{"formula": "(1 1 0)-oriented AlZrCu₄ surface", "sg": "F-43m", "xc": "ML-r²SCAN", "work function [eV]": 4.40}
{"formula": "Ni₃TiIn", "sg": "Cmcm", "case": "migration of the Ni interstitial, path: the easiest", "xc": "ML-r2SCAN on a learned potential's paths", "migration barrier [eV]": 0.35}
{"formula": "PtTe₂ monolayer on a Nb(110) electrode", "xc": "ML-r2SCAN+rVV10 with HSE06 band edges", "remark": "this method failed a lab check", "electron barrier [eV]": 1.03}
{"formula": "(01-12)-oriented Na₄SrSc(PO₄)₃ surface", "sg": "R3c", "xc": "ML-r²SCAN", "surface energy [J/m2]": 0.82}
{"formula": "AlP", "sg": "F-43m", "case": "Al-site Mg, in the growth that favours it most", "xc": "ML-r2SCAN with HSE06 band edges", "remark": "further charges may be stable", "formation energy with Fermi level in mid gap [eV]": 0.84}
{"formula": "Li₂SrGeSeS₃", "sg": "Cm", "case": "Li vacancy defect", "xc": "ML-r2SCAN with HSE06 band edges", "remark": "further charges may be stable", "transition level above valence band (0/-1) [eV]": 0.63}
{"formula": "hexagonal GaN(10-10) deposited on trigonal Te(10-10)", "xc": "ML-r2SCAN+rVV10 with HSE06 band edges", "valence offset (film less substrate) [eV]": -1.65}
{"formula": "NdTa₂O₆F", "sg": "Imma", "case": "neutral O vacancy defect, O-rich", "xc": "ML-r²SCAN", "formation energy [eV]": 6.13}